Properties predicted by machine learning for known or invented materials (not simulated directly)

ML-r²SCAN run on triclinic Ca3TiB2Ru3O15 [No. 2] finished: ΔH_f = -2.3 eV/atom
ML-HSE run on monoclinic Ge5SnTe6 [No. 12] finished: predicted energy gap = 0.4 eV
ML-r²SCAN+rVV10 run on amorphous Si43B24Bi18Al15 oxide (remark: a learned potential made the glass) finished: mass density = 3.6 g/cm^3
ML-r²SCAN+rVV10 run on TaMoN(001) [P4/nmm]/KErS2(0001) [R-3m] junction (remark: this method failed a lab check) finished: ideal work of separation (W_sep) = 0.3 J/m^2
ML-r²SCAN run on trigonal Ta6CN [No. 163] finished: ΔH_f = -0.6 eV/atom
ML-r²SCAN run on LaOs2 on 6H-SiC(0001) finished: interfacial energy γ = 1.1 J/m^2
ML-HSE run on triclinic CsGaTe2 [No. 2] finished: predicted energy gap = 2.2 eV
an ML model of a learned potential run on a-Y0.5La0.27Si0.13Ti0.1O1.61 finished: mass density = 5.0 g/cm^3